Machine-learning estimates, not calculations

Q: What does estimated HSE06 give for Lu on B's site next to Mo on B's site in h-BN [P63/mmc]?
A: The binding energy Eb (energy cost of separating the pair) for (Lu_B-Mo_B)²⁻ formed from Lu_B¹⁻ + Mo_B¹⁻ is 0.93 eV.

Task: estimate the ML-HSE06 result for Re on Sn's site next to interstitial Na in rutile SnO2.
Answer: binding energy Eb (energy cost of separating the pair) for (Re_Sn-Naᵢ)⁴⁺ formed from Re_Sn³⁺ + Naᵢ¹⁺ -1.05 eV

Q: What does ML-HSE06 give for In_Hf–Naᵢ in ferroelectric orthorhombic HfO₂?
A: The binding energy Eb (energy cost of separating the pair) for n-type limit, EF = Ec is 0.34 eV.

Task: estimate the surrogate HSE06 result for interstitial titanium diffusion in Ge (neutral).
Answer: migration barrier 1.27 eV

Task: estimate the ML-predicted HSE06 result for Mo_In–Cᵢ in c-In₂O₃.
Answer: binding energy Eb (energy cost of separating the pair) for (Mo_In-Cᵢ)⁵⁺ formed from Mo_In³⁺ + Cᵢ²⁺ -1.9 eV

Task: estimate the ML-predicted HSE06 result for interstitial Cu next to interstitial H in zinc-blende AlAs [F-43m].
Answer: binding energy Eb (energy cost of separating the pair) for n-type limit, EF = Ec 0.61 eV

Q: What does ML-estimated HSE06 give for C on Si's site next to Ge on C's site in 4H-SiC [P63mc] (remark: shallow levels aren't counted)?
A: The trap depth Ec − Et (1+/0) is 2.5 eV.

Task: estimate the ML-estimated HSE06 result for As_N–Sb_Si in β-Si₃N₄ (remark: shallow levels aren't counted).
Answer: trap level Et − Ev (2+/1+) 0.35 eV